Within ML-r2SCAN+rVV10 with HSE06 band edges, the tetragonal Cu2HgSiTe4(110)/tetragonal CuInS2(110) interface is found to have a VBM of the film relative to the substrate of 0.46 eV.

C2/c LiTa3O8(010) on Immm Na2PtO2(001), fit 2 was studied in ML-r2SCAN+rVV10 with HSE06 band edges, where its VBM of the film relative to the substrate equals -3.22 eV.